# Surrogate-model predictions for materials that may not exist (not first-principles results)

Calculations on VB (I-4m2) with ML-r²SCAN yield a phonon-limited resistivity at 300 K of 11.9 μΩ cm.
Calculations on Zn2SeO4 (P3221) with ML-r²SCAN+rVV10 yield an energy of formation of -1.29 eV/atom.
With ML-r²SCAN+rVV10 with HSE06 band edges, we obtain for the tin(100)–1L bismuth oxychloride interface (remark: this method failed a lab check) an electron barrier of -0.23 eV.
With ML-r²SCAN+rVV10, we obtain for La12Sn5S28 (P1) a static permittivity of 18.1.
With ML-r²SCAN+rVV10 with HSE06 band edges, we obtain for dicalcium silicide (100) covered by MgPdF6(0001), lattice match 2 a valence offset (film less substrate) of -3.20 eV.
With ML-r²SCAN+rVV10, we obtain for ScSb (Cmcm) (remark: without LO-TO splitting) a top optical phonon of 235 cm-1.
With ML-r²SCAN+rVV10 with HSE06 band edges, we obtain for monolayer phosphorene on Os(0001) (remark: this method failed a lab check) an electron barrier of 0.45 eV.
With ML-r²SCAN, we obtain for thallium yttrium bismuth oxide (Tl8YBi7O16) (P2, monoclinic) a static permittivity of 21.2.
Calculations on barium calcium molybdenum nitride (BaCa2MoN4) (Pmn2_1, orthorhombic) with ML-r²SCAN yield a mean electron mass of 1.73 m_e.
Calculations on aluminum tungsten nitride (AlW3N6) (P6_3/mcm, hexagonal) with ML-r²SCAN yield a shear modulus of 132 GPa.
With ML-r²SCAN+rVV10, we obtain for rubidium sodium silver arsenide (RbNaAgAs) (P2_1/m, monoclinic) a hole mass of 1.54 m_e.
With ML-r²SCAN+rVV10, we obtain for yttrium gallium telluride (Y2GaTe) (Cmcm, orthorhombic) a shear modulus of 42.6 GPa.
Calculations on Ga3In6Y2LaS18 (P2_1/m, monoclinic) with ML-r²SCAN+rVV10 yield an energy of formation of -1.20 eV/atom.
Calculations on lanthanum yttrium indium oxide (La4YIn3O12) (P-1, triclinic) with ML-r²SCAN+rVV10 yield a bulk modulus of 157 GPa.
Calculations on Sn3Ge4TeS8 (C2/c, monoclinic) with ML-r²SCAN+rVV10 yield a bulk modulus of 28.6 GPa.
Calculations on glassy (SiO2)0.693(Al2O3)0.117(PbO)0.19 with ML-r²SCAN with HSE06's shift (remark: a learned potential made the glass; this method failed a lab check) yield an estimated Tauc gap of 4.99 eV.
Calculations on barium lanthanum indium oxide (BaLaInO4) (Cmc2_1, orthorhombic) with ML-HSE06 yield an estimated band gap of 4.22 eV.
Calculations on scandium palladium arsenide (ScPdAs) (P-62m, hexagonal) with ML-r²SCAN yield a phonon-limited resistivity at 300 K of 72 μΩ cm.
Calculations on cesium aluminum phosphide (Cs6AlP3) (P1, triclinic) with ML-r²SCAN+rVV10 yield a mean electron mass of 0.42 m_e.
Calculations on Ge/Al0.5Ga0.5P on GaAs(001) with ML-HSE06 + spin-orbit coupling (remark: this method failed a lab check) yield a hole barrier from the first layer into the second of 1.20 eV.
With ML-r²SCAN, we obtain for Nb16TlC8P4Se8 (P-6m2, hexagonal) a bulk modulus of 66 GPa.
With ML-r²SCAN, we obtain for zinc gallium aluminum selenide (ZnGaAlSe4) (I-4, tetragonal) (temperature: 300 K) an isotopically pure lattice thermal conductivity of 9.2 W/(m K).
With ML-r²SCAN, we obtain for Sr3CaRh (C2/m) a plasma frequency of 2.34 eV.
With ML-r²SCAN, we obtain for NbPd9In2 intermetallic (P4/mmm, tetragonal) an estimated band gap of 0.00 eV.